NbNiPt6 in P4/mmm / ML-r²SCAN / cohesion energy calculated with SO coupling 5.64 eV/atom
Ca7HfMgSc14Ni7 in P6_3/mmc, No. 194 / ML-r²SCAN / cohesive energy 3.88 eV/atom
PdSnBi in F-43m, No. 216 / ML-r2SCAN+rVV10 / intensity reflection coefficient at 450 nm 62.6 %
Nb4GeC in P4/mcc, No. 124 / ML-r²SCAN / imaginary dielectric function ε2(633 nm) 27.0
VRu3 in C2/m, No. 12 / ML-r²SCAN / electronic density of states at the Fermi level N(EF) 0.96 per eV per atom
Sr3Cu3Ga in C2/m / ML-r²SCAN / hyperbolic spectral bandwidth Δ(ħω) 0.000 eV
Sc3HfLaN5 in R3m, No. 160 / ML-r²SCAN / magnetic moment 0.000 μB per atom
Nb4VPt3 in I4/mcm, No. 140 / ML-r²SCAN / imaginary part of the interband dielectric function at 1.25 eV 47.8
Gd32O47 in P2, No. 3 / ML-r²SCAN / crystal density 7.72 g/cc
Sr4CdFe2O6S2 in P-4m2 / ML-r²SCAN / θCW -1342 K
V3O4 in C2/c, No. 15 / ML-r2SCAN+U / μ0M 0.000 T
Mn5Te2I8 in Cm / ML-r2SCAN+U+rVV10 / μ0M 0.383 T